Approximate values: calculated results with some random noise added.

For In0.5Al0.5P on (001) In0.5Ga0.5P with As substitution for P at the interface (1.55×10¹⁴/cm²), the energy to transfer the dopant from the In0.5Ga0.5P interior to the interface at the approximate DFT-r2SCAN level of theory is about 0.02 eV.
For an interstitial copper atom at the interface of In0.5Ga0.5As grown on (001)-oriented InP (0.72×10¹⁴/cm²), the energy to transfer the dopant from the In0.5Ga0.5As interior to the interface at the approximate DFT-r2SCAN level of theory is about -0.1 eV.
Density functional theory with approximate DFT-HSE06 puts the energy to transfer the dopant from the Si0.75Ge0.25 interior to the interface for the Si0.75Ge0.25/Si(001) interface containing H interstitials (1.69×10¹⁴/cm²) (remark: the alloy is an ordered stand-in) at about -0.1 eV.
We report the approximate DFT-r2SCAN energy to transfer the dopant from the GaP interior to the interface for the GaP/Si(001) interface containing Cu interstitials (1.69×10¹⁴/cm²) as about -0.81 eV.
[approximate DFT-r2SCAN] The energy to transfer the dopant from the GaAs interior to the interface for Sc substituting for Al or Ga at the Al0.25Ga0.75As/GaAs(001) interface (1.56×10¹⁴/cm²) is -0.03 eV.
The table lists the approximate DFT-HSE06 energy to transfer the dopant from the InP interior to the interface for an interstitial hydrogen atom at the interface of In0.5Ga0.5As grown on (001)-oriented InP (1.43×10¹⁴/cm²) as about -0.07 eV.
Evaluating the energy to transfer the dopant from the Si0.5Ge0.5 interior to the interface for the Si0.5Ge0.5/Si(001) interface containing Li interstitials (1.69×10¹⁴/cm²) (remark: the alloy is an ordered stand-in) with approximate DFT-HSE06 gives about -0.04 eV.
Question: For B in place of Ga or In at the interface of In0.25Ga0.75As on GaAs(001) (1.56×10¹⁴ per cm²), what is the energy to transfer the dopant from the GaAs interior to the interface in approximate DFT-HSE06? Answer: about -0.07 eV.
Based on approximate DFT-r2SCAN, the interfacial segregation energy (Si bulk reference) for indium substituted for germanium or silicon at the interface of Si0.5Ge0.5 grown on Si(001) (1.69×10¹⁴/cm²) (remark: the alloy is an ordered stand-in) is estimated at -0.3 eV.
Within the approximate DFT-HSE06 approximation, the interfacial segregation energy (Ge bulk reference) for interstitial Na at the Ge/Si(001) interface (1.69×10¹⁴/cm²) takes the value -0.1 eV.
For reference, the approximate DFT-r2SCAN interfacial segregation energy (Ge bulk reference) for In substituting for Ge or Si at the interface of Ge grown on Si0.25Ge0.75(001) (1.59×10¹⁴/cm²) (remark: the alloy is an ordered stand-in) is about 0.0 eV.
What does approximate DFT-r2SCAN give for the interfacial segregation energy (Ge bulk reference) of Te in place of Ge or Si at the interface of Ge on Si(110) (1.59×10¹⁴ per cm²)? about 0.04 eV.
Result for In in place of Ge or Si at the interface of Si0.5Ge0.5 on Si(110) (1.19×10¹⁴ per cm²) (remark: the alloy is an ordered stand-in), approximate DFT-HSE06 level, interfacial segregation energy (Si bulk reference): -0.33 eV.
In approximate DFT-r2SCAN, the interfacial segregation energy (Ge bulk reference) associated with In substituting for Ge or Si at the interface of Ge grown on Si0.25Ge0.75(001) (0.79×10¹⁴/cm²) (remark: the alloy is an ordered stand-in) is about 0.0 eV.
With exchange and correlation described by approximate DFT-r2SCAN, the interfacial segregation energy (Si bulk reference) for the Si0.5Ge0.5/Si(001) interface containing H interstitials (1.69×10¹⁴/cm²) (remark: the alloy is an ordered stand-in) is about -0.07 eV.
